Calculated results with some random noise added

crystal  space group  case  functional  remark  result
CuAu-I ordered InGaAs2  -  arsenic–gallium divacancy (Vac(As)–Vac(Ga)), alloy with ordered site occupancy  approximate HSE06  at or just beyond a band edge in HSE06  (+1/0) donor level above the valence band -0.37 eV
zinc-blende gallium(III) phosphide  -  gallium–phosphorus divacancy (Vac(Ga)–Vac(P))  approximate HSE06  the host may rearrange around v_Ga–v_P(-4)  (−3/−4) transition level above the valence band 2.16 eV
alpha-gallium(III) nitride  -  gallium–nitrogen divacancy (Vac(Ga)–Vac(N))  approximate HSE06  -  (0/−1) acceptor level above the valence band 1.33 eV
c-silicon  -  germanium-indium pair (Ge(Si)–In(Si))  approximate HSE06  Ge_Si–In_Si(0) may not be converged  (0/−1) acceptor level above the valence band 0.82 eV
m-hafnium dioxide  -  calcium-lithium pair (Ca(Hf)–Li(i))  approximate HSE06  at or just beyond a band edge in HSE06  (−1/−2) double acceptor level above the valence band 5.97 eV
zinc-blende indium(III) phosphide  F-43m, #216  beryllium-magnesium pair (Be(In)–Mg(In))  approximate HSE06  -  (0/−2) transition level above the valence band 0.41 eV
h-boron nitride  P6_3/mmc, #194  aluminum-boron pair (Al(B)–B(N))  approximate HSE06  Al_B–B_N(+4) may not be converged; Al_B–B_N(+3) may not be converged  (+4/+3) transition level above the valence band -0.45 eV
α-Al2O3  R-3c  La on Al's site next to Mg on Al's site  approximate HSE06  -  (0/−1) acceptor level above the valence band 1.97 eV
HfZrO4  Pc  Sc on Hf's site next to Y on Zr's site, an ordered alloy  approximate HSE06  the host may rearrange around Sc_Hf–Y_Zr(+2); the host may rearrange around Sc_Hf–Y_Zr(+1)  (+2/+1) double donor level above the valence band 0.53 eV
Cu2O  Pn-3m  Mg on Cu's site  approximate HSE06  -  (+1/0) donor level above the valence band 1.73 eV
monoclinic zirconium oxide  -  yttrium-hydrogen pair (Y(Zr)–H(i))  approximate HSE06  -  (0/−2) transition level above the valence band 3.67 eV
low quartz (silicon dioxide)  -  silicon vacancy defect (Vac(Si))  approximate HSE06  the host may rearrange around v_Si(-2)  (0/−2) transition level above the valence band 4.51 eV
wurtzite AlN  P63mc  Ga on Al's site next to Ge on Al's site  approximate HSE06  -  (+1/−1) transition level above the valence band 4.32 eV
magnesia  Fm-3m, #225  aluminum-fluorine pair (Al(Mg)–F(O))  approximate HSE06  -  (+2/0) transition level above the valence band 6.07 eV
tetragonal SrTiO3  I4/mcm  vacancy of Sr next to a vacancy of Sr  approximate HSE06  sensitive to the host's soft mode; the perfect host can distort, which the reference lacks; the host may rearrange around v_Sr–v_Sr(-1); v_Sr–v_Sr(-4) may not be converged  (−1/−4) transition level above the valence band 0.49 eV
4H-SiC  P63mc  Sc on Si's site next to Ti on Si's site  approximate HSE06  at or just beyond a band edge in HSE06  (+1/0) donor level above the valence band 0.14 eV